About these data: all values are estimated by a machine-learned model of the named method and are neither calculated nor measured. Some random noise has been added.

For a system consisting of the W(110)/B-terminated Mo2B(001) junction incorporating 3.3 atoms/nm² of sulfur (remark: this method has passed no lab check, and failed one on pairs that react), the surrogate r²SCAN+rVV10 impurity-modified work of separation is 2.2 J/m².
Next is an interface holding a sheet density of 2.9e14 sulfur atoms per cm² between In(101) and HfSiO4(101) (remark: this method failed a lab check: a work of adhesion's change between two substrates), where surrogate r²SCAN+rVV10 puts the relaxed work of separation (impurity left on the energetically preferred surface) at 1.1 J/m².
As for the Y(0001)/MgO(001) junction incorporating 6.8e14 sulfur atoms per square centimetre (remark: not checked against measurements), the work of separation (relaxed, with the impurity staying on whichever surface gives the lower energy) with surrogate r2SCAN meta-GGA comes out at about 0.19 J/m².
The surrogate r²SCAN+rVV10 number for the relaxed work of separation (impurity left on the energetically preferred surface) of Ga(010) in contact with 4H-structured SiC(11-20) across an interface containing 5.6 nitrogen atoms per square nanometre (remark: this method failed its lab check) is about 3.1 J/m².
Next is an interface holding 8.0e14 atoms/cm² of fluorine between Ir(001) and RuB2(110) (remark: not checked against measurements), where surrogate r2SCAN meta-GGA puts the relaxed interfacial work of separation at 0.0 J/m².
Going by surrogate r²SCAN+rVV10, the relaxed separation work for Sn(100) on Mo2N(101) with 1/4 ML of fluorine between them (remark: this method has passed no lab check, and failed one on pairs that react) should be 1.6 J/m².
For Al(001) deposited over fluorine at an areal density of 3.5 nm^-2 on TaSi2(11-21) (remark: not checked against measurements), we find the surrogate r2SCAN meta-GGA interfacial work of separation to be 1.5 J/m².
Based on surrogate r²SCAN+rVV10, the work of adhesion (energy per area to part the interface into relaxed surfaces, leaving the impurity where the energy is lower) for the Ir(111)/polar orthorhombic hafnia-structured HfO2(110) boundary decorated with 1.4e15 atoms/cm² of oxygen (remark: this method failed a lab check: a work of adhesion's change between two substrates) is estimated at about 0.7 J/m².
[surrogate r²SCAN+rVV10] The work of separation (relaxed separated slabs minus the joined interface, per unit area, with the impurity on its preferred side) for NiAl(110) on TiB(210) with 7.7e14 carbon atoms per square centimetre where the two meet (remark: this method has passed no lab check, and failed one on pairs that react) is 2.3 J/m².
